Machine-learning estimates for possibly hypothetical materials (not first-principles results):

ML-r²SCAN run on Cd₃Sb₂O₆(110) surface (Pbam) finished: ionization energy = 5.85 eV
ML-r²SCAN+U run on FeH4Br3N (P21/c), (110) surface finished: ionization energy = 6.07 eV
ML-r²SCAN+rVV10 run on Y₄O₄NF(01-12) surface (P-3m1) finished: ionization energy = 4.15 eV
ML-r²SCAN+rVV10 run on MgCu₂SiSe₂S₂(100) surface (C2) finished: ionization energy = 5.06 eV
ML-r²SCAN+rVV10 run on SnZrSiO₆(10-12) surface (P-31c) finished: ionization energy = 7.10 eV
ML-r²SCAN run on AlIr₂ReY₄BaH₂₄(11-23) surface (R3m) finished: ionization energy = 4.32 eV
ML-r²SCAN run on NbCoO₄(105) surface (I4₁md) finished: ionization energy = 6.85 eV
ML-r²SCAN run on LuLiRb₂O₃(110) surface (P2₁3) finished: ionization energy = 3.07 eV
ML-r²SCAN+rVV10 run on TeAs₁₆Se₃O₂₈(100) surface (P1) finished: ionization energy = 6.04 eV
ML-r²SCAN+rVV10 run on Rb₂I₂S(110) surface (Cmc2₁) finished: ionization energy = 5.15 eV
ML-r²SCAN run on NiB36N36 (C2/m), (13-3) surface finished: ionization energy = 4.50 eV
ML-r²SCAN+D4 run on Mg3P2 (R-3c), (10-110) surface finished: ionization energy = 4.73 eV
ML-r²SCAN run on SrBaB₂O₅(001) surface (C2) finished: ionization energy = 4.30 eV
ML-r²SCAN run on V₈BaO₂₁(10-1) surface (P-1) finished: ionization energy = 7.81 eV
ML-r²SCAN+rVV10 run on Bi₂Pb₂S₅(100) surface (Pnma) finished: ionization energy = 5.43 eV
ML-r²SCAN+rVV10 run on HfY₂Rb₂Se₆(110) surface (C2/m) finished: ionization energy = 4.89 eV
ML-r²SCAN+rVV10 run on AgBiS2 (C2/m), (010) surface finished: ionization energy = 5.09 eV
ML-r²SCAN+rVV10 run on RbCaI3 (Cmcm), (170) surface finished: ionization energy = 6.13 eV
ML-r²SCAN run on strontium yttrium oxide(311) surface (Fd-3m) finished: ionization energy = 3.83 eV
ML-r²SCAN run on magnesium silicon nitride(110) surface (I-42d) finished: ionization energy = 5.59 eV
ML-r²SCAN+rVV10 run on TaRbB₂O₆(010) surface (Pmn2₁) finished: ionization energy = 6.27 eV
ML-r²SCAN+rVV10 run on Cs2TeS4 (C2/m), (110) surface finished: ionization energy = 3.65 eV
ML-r²SCAN run on strontium nitride(01-12) surface (R-3c) finished: ionization energy = 2.50 eV
ML-r²SCAN run on PbGa₇Ho₃O₁₇(101) surface (Pnma) (remark: 4f levels left out) finished: ionization energy = 6.35 eV